| formula | space group | system | theory | remark | result |
|---|---|---|---|---|---|
| Co2(PoO3)Cl2 | Pnma | for T = 300 K | ML-r2SCAN+U | - | median lifetime (heat carriers) 12 ps |
| GdAgSn | P-62m | - | ML-r2SCAN | - | lowest plasma frequency 1.0 eV |
| Re2SeS3 | Imm2 | - | ML-r2SCAN shifted to the HSE06 gap | - | refractive index at 589 nm (along c) 3.8 |
| FeRhPb2 | Pmc21 | - | ML-r2SCAN | - | resistivity times mean free path along best axis 16 ×10⁻¹⁶ Ω m² |
| V4PtGa3 | P-4m2 | - | ML-r2SCAN | - | density 8.9 g/cm³ |
| cerium sulfide iodide | Pbca | for T = 300 K | ML-r2SCAN+rVV10 | - | lattice thermal diffusivity 0.9 mm²/s |
| ZrTi4N2 | R-3m | - | ML-r2SCAN | - | longitudinal sound speed 7.0 km/s |
| Lu2Te5O13 | P-1 | - | ML-r2SCAN+rVV10 | - | distance to the next conduction band 0.2 eV |
| Y9Al3Zn5Ir6 | Cmcm | - | ML-r2SCAN | - | lowest plasma frequency 1.8 eV |
| Ca2CrAsO6 | P21/m | - | ML-r2SCAN+U | - | longitudinal sound speed 8.3 km/s |
| Cr3H | P-4m2 | - | ML-r2SCAN | - | lead of parallel spins over the best other order -261 meV per magnetic atom |
| Zn2SiPO2 | R-3m | - | ML-r2SCAN+rVV10 | - | vibrational free energy (600 K) -69 meV/atom |
| Mn3Ga2Tc6Sb2O26 | C2 | - | ML-r2SCAN+U | - | Young's modulus 149 GPa |
| ZrVIr2 | Amm2 | - | ML-r2SCAN | - | cohesive energy with spin-orbit coupling 6.5 eV/atom |
| Sr6CaSi(BO3)6 | R-3 | - | ML-r2SCAN | - | strongest infrared line's intensity 7092 km/mol |
| Al2Cu3Ni7S3O22 | Cc | - | ML-r2SCAN+U | - | estimated least direct gap 1.5 eV |
| Au3SeF | P-1 | - | ML-r2SCAN+rVV10 | - | reflectance (450 nm) 37 % |
| Y2SrAu2 | R-3m | - | ML-r2SCAN | - | resistivity times mean free path 22 ×10⁻¹⁶ Ω m² |
| Zr4NiC4 | I4/m | - | ML-r2SCAN | - | spin polarisation of current 3 % |
| ScAl3C3 | P63/mmc | interstitial C, in the growth that favours it most | ML-r2SCAN with HSE06 band edges | further charges may be stable | formation energy with Fermi level at valence band top (charge +1) 3.1 eV |
| Sr3Co2ZrO9 | C2 | - | ML-r2SCAN+U shifted to the HSE06 gap | - | refractive index at long wavelengths 2.7 |
| SrCo4P4 | P42/n | - | ML-r2SCAN | - | Poisson ratio 0.27 |
| TlRe2O4F7 | P2/c | - | ML-r2SCAN and r2SCAN+rVV10 | - | reflectance below the gap 0.066 |
| Co4Ge | I4/m | - | ML-r2SCAN | - | rms Fermi velocity 4.7 ×10⁵ m/s |
| BaCa7Mn15BeP16 | P3m1 | - | ML-r2SCAN | - | hole mass (along c) 4 m_e |
| Zn2PdO4 | Imma | - | ML-r2SCAN | - | highest polar longitudinal frequency 657 cm-1 |
| AgAlSeS | I212121 | - | ML-r2SCAN | - | highest polar longitudinal frequency 463 cm-1 |
| Sm4N4Se3 | Amm2 | - | ML-r2SCAN shifted to the HSE06 gap | - | efficiency of an ideal solar cell 0.5 μm thick by direct absorption 14 % |
| GdBi2O4Br | P4/mmm | - | ML-r2SCAN | - | Young's modulus 99 GPa |
| LaNiPdIn5 | P-6m2 | - | ML-r2SCAN | - | sunlight absorbed by an opaque piece 38 % |
| Mg2ZnSn2 | Ibam | - | ML-r2SCAN | - | elastic constant (C11) 75 GPa |
| Ta7NbV12Mo16 | Cm | - | ML-r2SCAN | - | states at Fermi level with spin-orbit coupling 0.7 per eV per atom |